Rough figures, taken from calculations and perturbed at random

Compound	Symmetry	System	Theory	Remark	Result
m-HfO2	-	C_O-Nb_Hf complex	approximate HSE06	-	binding energy of the pair in charge state +2 1.22 eV
4H-SiC	-	nearest-neighbor pair of scandium replacing a silicon atom and beryllium in place of one silicon atom	approximate HSE06	Be_Si–Sc_Si can rearrange into a lower defect	pair binding energy at total charge -2 0.08 eV
wurtzite AlN	P63mc	Al monovacancy immediately neighbouring the Ca-on-Al substitution	approximate HSE06	Ca_Al–v_Al(-4) may not be converged; Ca_Al–v_Al can rearrange into a lower defect; v_Al can rearrange into a lower defect	pair binding energy (Ca_Al(-1) + v_Al(-3) → Ca_Al–v_Al(-4)) -0.87 eV
monoclinic ZrO2	-	Al on Zr's site next to Ta on Zr's site	approximate HSE06	-	thermodynamic +1/0 level above the valence band 1.35 eV